Estimates, from a fitted model

For each compound: ML-estimated formation energy [eV per atom]; ML-estimated total thermal conductivity [W m⁻¹ K⁻¹]; ML-estimated Debye temperature [K]; ML-estimated volume per atom [Å³/atom]
Cs₂CdPtCl₆ -1.5 0.62 159 29.3
CeCrW₃O₁₂ -2.5 2.2 364 13.34
Li2La -0.02 13 205 27.2
CoAgTe₂ -0.17 12 199 21.6
MoNi -0.06 36 459 13.07
Hg₂Pd -0.24 59 166 20.9
YFeBr₅ -1.5 0.9 156 30.1
Cs₂TeS₄ -0.76 0.60 144 33.4
YSb₂ -0.9 11 237 27.0
NbAl₁.₅₁Cu₀.₄₉ (space group P6₃/mmc, No. 194) -0.46 29 531 15.27
Mg₃AsBr₃ -1.4 1.6 286 24.9
HfTi2O6 (space group C2/m) -3.4 3.5 534 11.86
Sr₄SnN₄ -0.76 2.5 324 19.75
Ni(AlH₄)₂ -0.02 10 531 9.12
P₃Ru -0.58 22 571 15.21
Tb₄Ta₂Sn₄O₁₉ -3.0 2.4 444 12.68